ML estimates for possibly hypothetical materials (not calculations)

formula  space group  theory  mean electron mass [electron masses]
F2 Nb1 O4 V1  P21/c, monoclinic  ML-r²SCAN  1.53
Al1 Cu1 Ge1 Li2 S8  Cmc21, orthorhombic  ML-r²SCAN  1.29
As4 Ca3 Fe3 O16  Cm, monoclinic  ML-r²SCAN+U  0.52
Cs6Tl3CrPb3F24  Fmmm  ML-r²SCAN  1.68
Na2TaNbTe4  P-421c  ML-r²SCAN+rVV10  0.84
C16H16INO5  P21, monoclinic  ML-r²SCAN+rVV10  9.6
Ag1 Au1 Ba1 S4 Sn1  C2, monoclinic  ML-r²SCAN+rVV10  0.41
Br6 Ge2 Pb1  C2/m, monoclinic  ML-r²SCAN+rVV10  0.45
Ce1 F4 H8 O1 P2  Pna21, orthorhombic  ML-r²SCAN+U+rVV10  48
Al1 As1 S1 Zn1  Pmn21, orthorhombic  ML-r²SCAN, over all directions  0.264
Br15 Cs2 La1 Sn3 Ta6  P-31c, trigonal  ML-r²SCAN+rVV10  1.85
Ca2 O6 Os1 Y1  Fm-3m, cubic  ML-r²SCAN  0.83
RbKSi6As6  Pmc21  ML-r²SCAN+rVV10  0.47
O7 Pb1 Ta2 Tl2  I4/mmm, tetragonal  ML-r²SCAN  0.44
Mg3 P1 Sb1  Ibca, orthorhombic  ML-r²SCAN+rVV10  0.32
Ca2 Ir1 O6 Sr1  P21/c, monoclinic  ML-r²SCAN  3.7
Al10 Ba3 O20 Pd1  C2/m, monoclinic  ML-r²SCAN  10.0
Mn1 O8 W2 Y1  Pc, monoclinic  ML-r²SCAN+U  5.9
K6HgCl8  Fm-3m  ML-r²SCAN+rVV10  0.76
Cu2 Hf1 O3  P21/c, monoclinic  ML-r²SCAN  0.70
Ac1 Cr2 O8 Rb1  P-3m1, trigonal  ML-r²SCAN  3.2
Hg2 O4 Si1  I-42m, tetragonal  ML-r²SCAN+rVV10  0.31
La2 Sc3 Se2 Te6 Tl1  P21/m, monoclinic  ML-r²SCAN+rVV10  0.72
C9H7FO  P-1, triclinic  ML-r²SCAN  5.4
Al1 La1 O2 Ra1 S2  P3, trigonal  ML-r²SCAN  0.93
Cs2 Ge2 Hf1 O6  C2/m, monoclinic  ML-r²SCAN+rVV10  0.77
SrIn2Cl8  P21/m  ML-r²SCAN+rVV10  0.60
NaAcOTe  P4/nmm  ML-r²SCAN  0.45
Nb2 Ni1 O6  Ima2, orthorhombic  ML-r²SCAN+U  1.99
Br4 Np1 O2 Rb2  C2/m, monoclinic  ML-r²SCAN+rVV10  11.4
ScCrF5  Ibca  ML-r²SCAN+U+rVV10  2.19
Au2 O3 Si1  C2/c, monoclinic  ML-r²SCAN  0.81